BaMg(CO3)2 (R-3c), Li on Mg's site by ML-DD-RSH-CAM (remark: further charges may be stable) => (0/1-) defect level above the top of the valence band 2.22 eV
sperrylite (PtAs2), vacancy on the arsenic sublattice by ML-HSE06 (remark: further charges may be stable) => (0/1-) defect level above the top of the valence band 0.42 eV
TiO2 (P2_1/c), gadolinium-on-titanium substitution by ML-r2SCAN (remark: further charges may be stable; 4f levels left out) => (0/1-) defect level above the top of the valence band 0.54 eV
olivine-type Ca2SiSe4, aluminum-on-silicon substitution by ML-r2SCAN+rVV10 with HSE06 band edges (remark: further charges may be stable) => (0/1-) defect level above the top of the valence band 0.74 eV
GaAsO4 (Cmcm), interstitial Ga by ML-HSE06 (remark: further charges may be stable) => (0/1-) defect level above the top of the valence band 3.92 eV
Li4GeO4 (Cmcm), nitrogen-on-oxygen substitution by ML-r2SCAN with HSE06 band edges (remark: further charges may be stable) => (0/1-) defect level above the top of the valence band 3.16 eV
Cu2MoS4 (I-42m), sulfur self-interstitial by ML-r2SCAN+rVV10 with HSE06 band edges (remark: further charges may be stable) => (0/1-) defect level above the top of the valence band 2.03 eV
ZnAl2Si4P2S (R3m), vacancy on the phosphorus sublattice by ML-HSE06 (remark: further charges may be stable) => (0/1-) defect level above the top of the valence band 1.05 eV
SnSe2 (F-43m), rhodium-on-tin substitution by ML-HSE06 (remark: further charges may be stable) => (0/1-) defect level above the top of the valence band 0.70 eV
BaYF5 (C2/c), sulfur-on-fluorine substitution by ML-r2SCAN with HSE06 band edges (remark: further charges may be stable) => (0/1-) defect level above the top of the valence band 4.37 eV
SrIn2S4 (Fddd), N on S's site by ML-HSE06 (remark: further charges may be stable) => (0/1-) defect level above the top of the valence band 1.23 eV
GeS2 (P2_1/c), nitrogen-on-sulfur substitution by ML-r2SCAN+rVV10 with HSE06 band edges (remark: further charges may be stable) => (0/1-) defect level above the top of the valence band 1.37 eV